Values estimated by a neural network for real and hypothetical materials (not first-principles results)

When KZr$_2$In$_2$Ga$_2$I (space group Pmmm) is calculated with ML-DFT (r2SCAN), the atomization energy per atom with SOC is 3.50 eV atom⁻¹. When BaLa2Rh (space group R-3m) is calculated with ML-DFT (r2SCAN), the atomization energy per atom with SOC is 4.16 eV atom⁻¹. We ran ML-DFT (r2SCAN) on LaPd2Sb2 (space group Amm2) and found that its atomization energy per atom with SOC is 4.36 eV atom⁻¹. We ran ML-r2SCAN+rVV10 on Ra$_2$HfSe$_2$S$_2$ (space group I4/mmm) and found that its atomization energy per atom with SOC is 5.21 eV atom⁻¹. When Ta$_8$SbSe (space group Pmm2) is calculated with ML-DFT (r2SCAN), the atomization energy per atom with SOC is 6.75 eV atom⁻¹. When TiTa$_3$W$_4$ (space group Immm) is calculated with ML-DFT (r2SCAN), the atomization energy per atom with SOC is 7.26 eV atom⁻¹. When ordered Sc$_2$Se$_{0.5}$S$_{2.5}$ (space group C2/m) is calculated with ML-DFT (r2SCAN), the atomization energy per atom with SOC is 5.35 eV atom⁻¹. We ran ML-DFT (r2SCAN) on LaRuIrIn$_2$ (space group P4/nmm) and found that its atomization energy per atom with SOC is 4.59 eV atom⁻¹. We ran ML-DFT (r2SCAN) on Sr$_4$Zn$_3$TcNi$_2$Sn (space group Pmm2) and found that its atomization energy per atom with SOC is 2.87 eV atom⁻¹. When Li3Bi2Cl9 (space group P321) is calculated with ML-r2SCAN+rVV10, the atomization energy per atom with SOC is 2.96 eV atom⁻¹. When W$_3$As$_4$Ge$_2$ (space group C2) is calculated with ML-DFT (r2SCAN), the atomization energy per atom with SOC is 4.70 eV atom⁻¹. We ran ML-r2SCAN+rVV10 on YMg$_7$TiSb$_6$ (space group Cmmm) and found that its atomization energy per atom with SOC is 3.04 eV atom⁻¹. When Na$_8$SrAg$_6$ (space group P2$_1$/m) is calculated with ML-DFT (r2SCAN), the atomization energy per atom with SOC is 1.95 eV atom⁻¹. We ran ML-DFT (r2SCAN) on Tl$_2$Pt$_2$Sn (space group C2/c) and found that its atomization energy per atom with SOC is 3.53 eV atom⁻¹. When Nb$_2$MoOs (space group F$\bar{4}$3m) is calculated with ML-DFT (r2SCAN), the atomization energy per atom with SOC is 6.75 eV atom⁻¹. When CaMgZn4Al4Ge4 (space group P-3m1) is calculated with ML-DFT (r2SCAN), the atomization energy per atom with SOC is 2.95 eV atom⁻¹.